Estimated by a model fitted to DFT

At the ML-HSE06 level, nitrogen substituting for silicon next to an oxygen interstitial in 4H-SiC shows an association energy for N_Si(+1) + O_i(0) → N_Si–O_i(+1) of 1.4 eV.
At the ML-estimated HSE06 level, a Cr_i interstitial beside Na on the Hf site in m-HfO2 shows a defect-pair binding energy for Na_Hf(-3) + Cr_i(0) → Na_Hf–Cr_i(-3) of 0.65 eV.
At the estimated HSE06 level, a single Zn atom replacing Ga and one Y atom in place of a host Ga atom on neighbouring sites in beta-Ga2O3 (space group C2/m) shows an energy gain upon Y_Ga(0) + Zn_Ga(-1) → Y_Ga–Zn_Ga(-1) of 0.07 eV.
At the ML-HSE06 level, Hf occupying one Al site adjacent to interstitial Cr in θ-Al2O3 (space group C2/m) shows a binding energy when E_F lies at the conduction band's bottom of 1.1 eV.
At the ML-HSE06 level, one Cr atom in an interstitial position and an extra Cu atom between lattice sites on neighbouring sites in diamond cubic Si (space group Fd-3m) shows a stabilization energy of the pair in Cr_i(0) + Cu_i(0) → Cr_i–Cu_i(0) of 0.66 eV.
According to surrogate HSE06, a complex of Mn substituting for Hf and Sr substituting for Hf at nearest-neighbour separation in Hf0.5Zr0.5O2 in hafnia's polar orthorhombic form, with Hf and Zr in alternate (001) planes has a binding energy (positive if they attract) (between neutral defects) of 0.72 eV.
At the estimated HSE06 level, one Ca atom in place of a host In atom directly beside the Hf_In substitutional defect in bixbyite In2O3 shows a reaction energy gain for Ca_In(0) + Hf_In(+1) → Ca_In–Hf_In(+1) of 0.25 eV.
According to estimated HSE06, a complex of Ti at a Ga site and a Zn atom occupying a Ga site in wurtzite GaN has a binding energy for Ti_Ga(+1) + Zn_Ga(-1) → Ti_Ga–Zn_Ga(0) of 0.62 eV.
According to surrogate HSE06, the nearest-neighbour pair of substitutional P on the O site and a single Sb atom replacing Zn in InGaZnO4 (space group P2/m) (an ordered alloy) has a fixed-charge binding energy (q = 0) of 0.98 eV.
At the surrogate HSE06 level, the P_O-K_i pair in α-quartz SiO2 (space group P3221) shows a defect-pair binding energy for P_O(-1) + K_i(+1) → P_O–K_i(0) of 1.62 eV.
According to ML-estimated HSE06, a N interstitial beside Cl replacing a N atom in wurtzite AlN has a binding energy (positive if they attract) (Fermi level at the conduction band's bottom) of 2.22 eV.
According to estimated HSE06, a complex of Ga substituting for Si and a missing N atom in beta-Si3N4 (space group P63/m) has an association energy for Ga_Si(-1) + v_N(+3) → Ga_Si–v_N(+2) of 2.61 eV.
According to estimated HSE06, interstitial F next to interstitial N in monoclinic ZrO2 has a defect-pair binding energy for F_i(0) + N_i(+2) → F_i–N_i(+2) of 1.31 eV.
At the estimated HSE06 level, a S_P substitution beside Nb in place of one Ga atom in zinc-blende GaP (space group F-43m) shows a binding energy for E_F pinned at the valence band's top of -0.86 eV.
At the estimated HSE06 level, C on Ga's site next to Cu on Ga's site in zinc-blende GaAs (space group F-43m) shows a stabilization energy of the pair in C_Ga(+1) + Cu_Ga(-2) → C_Ga–Cu_Ga(-1) of 0.75 eV.
According to surrogate HSE06, the nearest-neighbour configuration of the C-on-Si substitution and Cr at an interstitial site in zinc-blende SiGe (an ordered alloy) has a pair binding energy (C_Si(0) + Cr_i(0) → C_Si–Cr_i(0)) of 0.4 eV.
At the ML-HSE06 level, Ge occupying one Zn site and the Ag_Zn substitutional defect on neighbouring sites in wurtzite ZnO shows a binding energy (positive if they attract) (Ag_Zn(-1) + Ge_Zn(+2) → Ag_Zn–Ge_Zn(+1)) of 1.13 eV.
According to ML-HSE06, the As_Ge-Fe_i complex in rutile GeO2 has a complex binding energy with E_F at mid-gap of -0.36 eV.
According to ML-predicted HSE06, the Si_La-Si_La pair in hexagonal La2O3 has a binding energy for E_F pinned at mid-gap of 0.33 eV.
At the ML-predicted HSE06 level, a P atom occupying an Al site paired with a missing Al atom in rhombohedral LaAlO3 shows a fixed-charge binding energy (q = +3) of 0.09 eV.